# A fitted model's guesses (not calculations)

With ML-r²SCAN, we obtain for rhombohedral NiPO₃ in R3̄, no. 148 a density of 4.1 g/cm³. Calculations on rhombohedral ThZn₄Ge₃O₁₂ in R3̄, no. 148 with ML-optB86b-vdW yield a density of 6.9 g/cm³. With ML-r²SCAN, we obtain for orthorhombic LaCuGa₂ in Pnma, no. 62 a density of 7.2 g/cm³. Calculations on triclinic La₃SeS₂O₂ in P1̄, no. 2 with ML-r2SCAN+U yield a density of 5.3 g/cm³. Calculations on tetragonal WLu₅B₃ in P4/mbm, no. 127 with ML-r²SCAN yield a density of 11 g/cm³. With ML-r²SCAN, we obtain for Sr2Ag3Zn2 in Cmcm a density of 6.3 g/cm³. With ML-r²SCAN, we obtain for trigonal Sc₃Ag₃Sb₄ in P3̄1m, no. 162 a density of 6.8 g/cm³. Calculations on orthorhombic V₅Fe₆Co in Immm, no. 71 with ML-r²SCAN yield a density of 7.3 g/cm³.